Surrogate-model predictions

ML-estimated r²SCAN+rVV10 predicts that an orthorhombic IrSi (101)/cubic Rb2Se (110) stack (remark: this method failed a lab check: work of separation) has a work of separation of 0.93 J/m².

ML-estimated r²SCAN+rVV10 gives Pm-3m ScPt3(100) on R-3m Ca2AsI(10-14) (remark: this method failed a lab check: work of separation) a work of separation of 1.87 J/m².

ML-estimated r²SCAN+rVV10 gives a tetragonal AuBr (001)/cubic Sr3BiN (110) stack a work of separation of 0.87 J/m².

ML-estimated r²SCAN+rVV10 predicts that a hexagonal Ho (0001)/hexagonal La (0001) stack has a work of separation of 2.05 J/m².

ML-estimated r²SCAN+rVV10 predicts that a rhombohedral Bi4Se3 (0001)/hexagonal Co (10-10) stack has a work of separation of 1.63 J/m².

ML-estimated r²SCAN+rVV10 predicts that a rhombohedral LaCuO2 (01-12)/rhombohedral CrBr3 (0001) stack has a work of separation of 0.39 J/m².

ML-estimated r²SCAN+rVV10 predicts that I41md NbP(001) on P63/m PrBr3(10-10) (remark: this method failed a lab check: work of separation) has a work of separation of 1.06 J/m².

ML-estimated r²SCAN+rVV10 gives the TiO2-ended cubic perovskite-type BaTiO3 (001)/Au (001) interface (remark: this method failed a lab check: a work of adhesion's change between two substrates) a work of separation of 0.96 J/m².